Values estimated by a neural network for known or invented materials (not simulated directly):

When tetragonal Ba₂CsRbSb₂ (#99) is calculated with ML-r2SCAN+rVV10, the electron mass parallel to the c-axis is 0.4 m_0.
We ran ML-r2SCAN+rVV10 on KBiCdBr6 (P312) and found that its electron mass parallel to the c-axis is 1.8 m_0.
When orthorhombic AlBiO₆Te (#44) is calculated with ML-r2SCAN, the electron mass parallel to the c-axis is 0.7 m_0.
When orthorhombic H₂ILi (#63) is calculated with ML-r2SCAN+rVV10, the electron mass parallel to the c-axis is 0.8 m_0.
When rhombohedral F₄₃Mn₁₃Y₆ (#146) is calculated with ML-r2SCAN, the electron mass parallel to the c-axis is 0.8 m_0.
When orthorhombic CoO₄V (#63) is calculated with ML-r2SCAN+U, the electron mass parallel to the c-axis is 1.7 m_0.
We ran ML-r2SCAN+rVV10 on LuTeCl (Pmmn) and found that its electron mass parallel to the c-axis is 1.7 m_0.
We ran ML-r2SCAN on rhombohedral F₆NaNb (#148) and found that its electron mass parallel to the c-axis is 24 m_0.